Estimated by a model fitted to DFT

Task: estimate the ML-estimated r2SCAN+rVV10 result for Zr$_{5}$Al$_{3}$C(0001) covered by PdCoO$_{2}$(0001).
Answer: W$_{sep}$ 5.3 J/m2

Task: estimate the ML-estimated r2SCAN+rVV10 result for Fm-3m BaO(100) on F-43m AlP(100).
Answer: W$_{sep}$ 1.7 J/m2